Estimated by a model fitted to DFT

compound  functional  work of separation [J/m²]
I4/mcm Cr₅B₃(101)/Fd-3m YRh₂(110) junction  estimated r²SCAN+rVV10  4.78